Estimates, from a fitted model

For each compound: ML-estimated volume per atom V₀ [Å³ per atom]; ML-estimated highest Γ-point phonon frequency [cm^-1]; ML-estimated bulk modulus K [GPa]
Al3Li2As3O12 = 12.80, 1000, 55
RhCrMn = 13.60, 280, 150
MgLi2F4 = 10.03, 580, 68
MgH2C4O4 = 10.77, 3100, 31.5
Co3In0.15S2Sn1.85 = 15.68, 400, 106
Sr2Cr0.31Re1.69O6 = 12.50, 790, 159
Sn4NiLi = 20.4, 260, 66
Na3BrO2 (Ibam, orthorhombic) = 17.36, 570, 33.4
Hf6RbS8Br3 = 23.8, 380, 40.4
Ca2BaB2O6 (P212121, orthorhombic) = 12.98, 1300, 80
Mg4EuTe2 = 27.6, 270, 34.9
Sc3Y = 26.8, 220, 51
Cr2K3Br9 = 30.0, 270, 15.1
NaTeF12N4 = 14.81, 1300, 12.8
BaSe2S5 = 26.2, 440, 18.5
Pr2FeSe2Br3O7 = 18.68, 760, 44.9
ZnH4S2Br2 (Immm, orthorhombic) = 19.26, 2500, 11.7
Sr0.7Ce0.3Ga4 = 20.9, 250, 64
CoSmSF = 15.74, 370, 106
CoBa2SbO6 = 13.59, 720, 129
LiBH2OF4 = 10.02, 2500, 19.0
ZnErO3 = 12.35, 650, 161
MoYbLa = 27.3, 210, 50.0
Zn4OsCe2 = 19.58, 230, 89
B3Ni3NO10 = 9.26, 1600, 129
NdAs2Al2 = 22.9, 370, 73
Zn0.5Co0.5RuO3 = 10.50, 670, 193
TcK3I4Cl4O2 = 30.7, 780, 12.3
HgSb2H2F14 = 13.93, 1500, 15.1
Ga6AlTaSrO14 = 11.44, 890, 158
SrAl2H12C2O14 (P-1, triclinic) = 8.74, 3500, 45.0
GaEu2O4F (P21/c, monoclinic) = 13.28, 660, 128